tetragonal In3RhP2Te2 (P-4m2, tetragonal), antisite Te on the P sublattice (Te_P) / ML-r²SCAN+rVV10 with HSE06 band edges (remark: further charges may be stable) / donor ionization energy (1+/0) 0.02 eV
orthorhombic CdMgB24C4 (Imm2, orthorhombic), N atom occupying a C lattice site (N_C) / ML-r²SCAN with HSE06 band edges (remark: further charges may be stable) / donor ionization energy (1+/0) 0.54 eV
Mg8B5N10I (Imma), Si on B's site / ML-r²SCAN with HSE06 band edges (remark: further charges may be stable) / donor ionization energy (1+/0) 1.68 eV
hexagonal cadmium(II) telluride (P6422, hexagonal), F atom occupying a Te lattice site (F_Te) / ML-HSE06 (remark: further charges may be stable) / donor ionization energy (1+/0) 0.00 eV
GaAl2P3 (Cc), Co on Ga's site / ML-HSE06 (remark: further charges may be stable) / donor ionization energy (1+/0) 2.11 eV
PGaGeO6 (P312), Cr on Ga's site / ML-HSE06 (remark: further charges may be stable) / donor ionization energy (1+/0) 4.09 eV
monoclinic PtN2Se2 (C2/m, monoclinic), Se vacancy (V_Se) / ML-HSE06 (remark: further charges may be stable) / donor ionization energy (1+/0) 1.54 eV